compound; space group; case; theory; remark; result
Sn2In3; No. 164; -; ML-PBEsol with spin–orbit coupling; -; ρ(300 K) 19 micro-ohm cm
PdNiB3; P-6m2; (0001) surface; ML-RPBE; -; RPBE ΔE_ads(*H) -0.2 eV
SrHgO2; No. 63; oxygen hopping between interstitial positions, ion charge: -2, path: the easiest; ML-r2SCAN+U on a learned potential's paths; -; Em 0.9 eV
Sc2V3Ge; No. 166; -; ML-r2SCAN+rVV10; -; predicted energy band gap 0.0 eV
Ir4GaGe3; Pm; (101) surface; ML-PBEsol; -; surface energy per unit area 1.7 J/m^2
MgAl2Cu2Ge3Te6; No. 148; -; ML-r²SCAN; -; isotope-pure κph at T = 300 K, averaged over directions (BTE, r2SCAN) 1.8 W m⁻¹ K⁻¹
MnPt3Zn4; No. 139; (1 0 0) facet; ML-r²SCAN; -; *OH adsorption energy ΔE from r2SCAN -0.6 eV
HfThSi2; No. 26; -; ML-HSE06; -; predicted energy band gap 0.0 eV
glassy hafnium aluminum silicon titanium oxide (Hf0.41Al0.39Si0.16Ti0.04O1.805); -; -; ML-r²SCAN; a learned potential made the glass; ε(0) 12
glassy zinc zirconium silicon oxide (Zn0.37Zr0.34Si0.29O1.63); -; -; ML-r²SCAN; a learned potential made the glass; ε(0) 13
F-43m TaRuSb(110) on I4/mmm Sr2TiO4(001), fit 2; -; -; ML-r2SCAN+rVV10 with HSE06 band edges; -; ΔEv (TaRuSb relative to Sr2TiO4) 3.2 eV
Rb2Sm2TiS6; C2/m; -; ML-HSE06; 4f levels left out; predicted energy band gap 2.2 eV
β-AlGaO3/β-Al0.75In0.25GaO3 on β-In0.25Ga1.75O3(010); -; -; an ML model of a dielectric-dependent hybrid with spin–orbit coupling; this method failed a lab check; ΔEc (β-Al0.75In0.25GaO3 relative to β-AlGaO3) -0.5 eV
YHfZrInO7; No. 227; -; ML-GW (G₀W₀@r2SCAN); -; predicted energy band gap 4.8 eV
Y3ScO6; No. 148; yttrium-on-scandium antisite, at the chemical potential limit most favorable to the defect; ML-r2SCAN with HSE06 band edges; further charges may be stable; E_form (EF at midgap) 0.1 eV
MnGa(001) on top of LiBr(100); -; -; ML-r2SCAN+rVV10 with HSE06 band edges; this method failed a lab check; Ec − EF at the interface 2.3 eV